Compound & Space group & Functional & me* [m₀] \\
\hline
Y13ZrNiS3N15 & P21/c & ML-r²SCAN & 1.12 \\
HgSc2Se4 & Fd-3m & ML-r²SCAN+rVV10 & 0.132 \\